According to ML-r²SCAN+rVV10 with HSE06 band edges, cubic KMgF3(110) on a rhombohedral Ba3W2O9(11-20) substrate has a valence band offset (KMgF3 relative to Ba3W2O9) of -3.82 eV.
According to ML-r2SCAN, Bi in Rh at 800 K has a free energy of grain boundary segregation of -0.91 eV.
According to ML-HSE06 + SOC, the junction between Si and Zn0.4375Mg0.5625S on a (110) Ge0.90625Sn0.09375 substrate (remark: this method failed a lab check) has a valence band offset (Si relative to Zn0.4375Mg0.5625S) of 1.97 eV.
At the ML-r²SCAN+rVV10 level, single-layer WS2 in contact with Ir(100) shows an unrelaxed work of adhesion of 1.66 J/m^2.
According to ML-r²SCAN with hybrid band edges, an a-Ca0.8Lu0.2O1.1/Si gate stack (remark: a learned potential made the glass; this method failed a lab check) has an electron injection barrier of 1.18 eV.
According to ML-r²SCAN+rVV10, single-layer α-In2Se3 (octahedral In down) in contact with Sb(0001) has an unrelaxed work of adhesion of 0.29 J/m^2.
At the ML-r²SCAN+rVV10 level, Pm-3m TbMg(100) on Pnma SrV2O6(100) (remark: this method failed a lab check) shows an interface separation energy of 3.84 J/m^2.
At the ML-r2SCAN level, FeMoY in Pnma (remark: without LO-TO splitting) shows a highest-frequency Γ mode without LO–TO splitting of 262 1/cm.
At the ML-r2SCAN level, Ge19.4Sr14.2Al9.5O35.8N21 glass (remark: a learned potential made the glass) shows an energy of formation of -2.05 eV per atom.
At the ML-r2SCAN level, Zr11.8Hf9.9Si9.1Ca8.7O41.2N19.4 glass (remark: a learned potential made the glass) shows a static dielectric constant ε0 of 17.5.
At the ML-r²SCAN+rVV10 with HSE06 band edges level, TiSi2(001) (Fddd) deposited on tetragonal AlInP2(100) [zincblende (110)] (remark: this method failed a lab check) shows a barrier height ΦBn of 1.02 eV.
At the ML-r2SCAN level, a neutral Se vacancy in W3Te2Se4 in Cm (Se-rich) shows a formation energy E_f of 3.13 eV.
According to ML-r2SCAN, the (120) surface of Cu3Ga in Pmmn has a work function φ of 4.69 eV.
At the ML-r²SCAN+rVV10 level, KLiMgTe2 in P3m1 shows an average linear thermal expansion coefficient at 300 K of 19.4 ppm/K.
At the ML-r²SCAN+rVV10 level, tetragonal LiOH(001)/half-Heusler YPtSb(100) (remark: this method failed a lab check) shows an interface separation energy of 0.54 J/m^2.
At the ML-r²SCAN+rVV10 level, As/Te site exchange in As2Se2Te in C2/m (charge: 0) shows a formation energy of a close antisite pair of 0.49 eV.
At the ML-r²SCAN+rVV10 level, Bi6O6SrTe4 in C2/m shows a bulk modulus B0 of 43.0 GPa.
At the ML-HSE06 level, Al on Si's site in Cu2MgSiSe4 in Pmn21 (remark: further charges may be stable) shows a (0/+1) defect level above the top of the valence band of 0.01 eV.
At the ML-r2SCAN level, Ge2HfO6 in Aem2 shows an electron effective mass of 0.50 m₀.
At the ML-r²SCAN+rVV10 with HSE06 band edges level, cubic RbBr(110) on a cubic Cu3VS4(110) substrate shows a valence band offset (RbBr relative to Cu3VS4) of -2.10 eV.
According to ML-r²SCAN+rVV10, C2H7SrO8P in P21/c has an electron effective mass of 8.7 m₀.
At the ML-r2SCAN level, Si20.9La12.6Y4.6O50.8N11.2 glass (remark: a learned potential made the glass) shows an estimated band gap including tail states of 3.60 eV.
According to ML-r²SCAN+rVV10, orthorhombic ZrSi(010)/cubic ZrMo2(100) (remark: this method failed a lab check) has an interface separation energy of 4.12 J/m^2.
According to ML-r²SCAN+rVV10 with HSE06 band edges, a Sn_i center in zinc tin phosphide in I-42d (growth conditions most conducive to defect formation) (remark: further charges may be stable) has an E_form (EF at midgap) of 3.97 eV.